ML-PBEsol predicts that a (0 1 0)-oriented V12InAl3 surface (space group Pmmm, no. 47) has a vacuum work function of 4.25 eV.
ML-r²SCAN+rVV10 gives the (023) surface of Nb4SiC2 (space group Cmcm) a vacuum work function of 3.83 eV.